Surrogate-model predictions

Formula  System  Theory  Result
ferroelectric orthorhombic hafnia  (Al(Hf)–Sn(Hf)) defect complex  ML-predicted HSE06  E_bind (Fermi level at the host's own trapped hole's level, energy released on pairing) 0.33 eV
3C-silicon carbide  vanadium at the C position complexed with interstitial Cl  ML-predicted HSE06  E_bind (Fermi energy at the valence band edge, energy released on pairing) 0.14 eV